{"compound": "AgCrHfS4", "space_group": "Cm", "method": "ML-r2SCAN and PBEsol+U", "maximum polar-mode LO frequency ω_LO [cm-1]": 361}
{"compound": "NiBaAs₂O₇", "space_group": "I4mm", "method": "ML-r2SCAN+U and HSE06", "maximum polar-mode LO frequency ω_LO [cm-1]": 936}
{"compound": "CuMg4O2(AsO4)2", "space_group": "P-1", "method": "ML-r2SCAN+U and HSE06", "maximum polar-mode LO frequency ω_LO [cm-1]": 968}
{"compound": "MoLuO₄Cl", "space_group": "C2/m", "method": "ML-r2SCAN meta-GGA", "maximum polar-mode LO frequency ω_LO [cm-1]": 988}
{"compound": "In₃LaAs₄S₁₂", "space_group": "C2/m", "method": "ML-r2SCAN+rVV10 and r2SCAN", "maximum polar-mode LO frequency ω_LO [cm-1]": 393}
{"compound": "SnF₂", "space_group": "C2/m", "method": "ML-r2SCAN+rVV10 and r2SCAN", "maximum polar-mode LO frequency ω_LO [cm-1]": 494}
{"compound": "Cs2Pd(IO3)6", "space_group": "R-3", "method": "ML-r2SCAN meta-GGA", "maximum polar-mode LO frequency ω_LO [cm-1]": 812}
{"compound": "NbLa₂LiO₆", "space_group": "P2₁/c", "method": "ML-r2SCAN meta-GGA", "maximum polar-mode LO frequency ω_LO [cm-1]": 708}
{"compound": "CdSrP₂", "space_group": "P6̄2m", "method": "ML-r2SCAN+rVV10 and r2SCAN", "maximum polar-mode LO frequency ω_LO [cm-1]": 364}
{"compound": "V₂Mn₃Co₃O₁₆", "space_group": "Fm3̄m", "method": "ML-r2SCAN+U and HSE06", "maximum polar-mode LO frequency ω_LO [cm-1]": 836}
{"compound": "Sn₂TlLi₇I₈Cl₅", "space_group": "P1̄", "method": "ML-r2SCAN+rVV10 and r2SCAN", "maximum polar-mode LO frequency ω_LO [cm-1]": 355}
{"compound": "Al₄BeO₇", "space_group": "Cmcm", "method": "ML-r2SCAN+U and HSE06", "maximum polar-mode LO frequency ω_LO [cm-1]": 1112}
{"compound": "SeO₃", "space_group": "P1̄", "method": "ML-r2SCAN meta-GGA", "maximum polar-mode LO frequency ω_LO [cm-1]": 1013}
{"compound": "Ga₆Y₆O₁₁F₁₄", "space_group": "Imm2", "method": "ML-r2SCAN meta-GGA", "maximum polar-mode LO frequency ω_LO [cm-1]": 776}
{"compound": "PtDy₂BaO₅", "space_group": "P4/mbm", "method": "ML-r2SCAN meta-GGA", "maximum polar-mode LO frequency ω_LO [cm-1]": 721}
{"compound": "InRb₃As₂", "space_group": "Ibam", "method": "ML-r2SCAN meta-GGA", "maximum polar-mode LO frequency ω_LO [cm-1]": 186}